ML-r2SCAN on a learned potential's paths gives carbon interstitial migration in Sc$_{3}$TaC$_{2}$ (space group R-3m, No. 166) (path: the easiest) a migration energy of 1.55 eV.
ML-r2SCAN+rVV10 gives the (0001) surface of CsNdTe2 (space group R-3m) (from the bulk band edges) (remark: 4f levels left out) an ionization potential of 1.82 eV.
ML-HSE06 + SOC gives the MgSe$_{0.6875}$Te$_{0.3125}$/GaAs heterojunction, pseudomorphic on InP(001) (remark: this method failed a lab check) a valence band offset (MgSe$_{0.6875}$Te$_{0.3125}$ relative to GaAs) of -1.14 eV.
ML-r2SCAN+rVV10 predicts that a neutral Bi vacancy in FeBiS (space group P21/c) (Bi-rich) has an energy of formation of 0.98 eV.
ML-r2SCAN with HSE06 band edges gives diamond(111) with a HfAl$_{3}$ overlayer (remark: this method failed a lab check) an n-type barrier height of 4.23 eV.
ML-HSEsol predicts that titanium monosilicide (space group F-43m, No. 216) has a clamped-ion dielectric permittivity ε(∞) of 18.6.
ML-r2SCAN meta-GGA predicts that Pd3Pt5 (space group R-3m) has a ħω_p of 6.94 eV.
ML-r2SCAN meta-GGA gives ZrTa$_{4}$Ir$_{5}$ (space group P4/mmm, No. 123) a ħω_p of 6.66 eV.
ML-r2SCAN+rVV10 gives SrAc$_{2}$Ni$_{2}$SbSe$_{6}$F$_{3}$ (space group Pc, No. 7) a hole effective mass m$_{h}$* of 1.66 m₀.
ML-r2SCAN+U+rVV10 predicts that Fe$_{2}$PbBr$_{8}$ (space group Cm, No. 8) has a hole effective mass m$_{h}$* of 5.0 m₀.
ML-r2SCAN meta-GGA predicts that double perovskite Sr$_{2}$YSbO$_{6}$ (temp. 300 K) has a lattice thermal conductivity without isotope scattering of 3.6 W/mK.
ML-DFT-LDA gives CaCu$_{4}$Ga (space group F-43m, No. 216) a bulk modulus B of 116 GPa.
ML-HSE06 hybrid DFT predicts that Mn$_{2}$Sn$_{4}$Ge$_{3}$O$_{12}$ (space group R3m, No. 160) has a predicted bandgap energy of 2.62 eV.
ML-GGA-PBEsol predicts that Ta$_{2}$PH (space group P3m1, No. 156) has a bulk modulus B of 219 GPa.
ML-r2SCAN meta-GGA gives Zn$_{6}$Si$_{4}$Sn$_{2}$As$_{9}$P$_{3}$(001) surface (space group Pmma, No. 51) (from the bulk band edges) an ionization potential of 4.67 eV.
ML-r2SCAN meta-GGA gives Tb2Sm2MnPtO8 (space group P-4) (remark: without LO-TO splitting) a highest optical phonon frequency at Γ of 647 cm-1.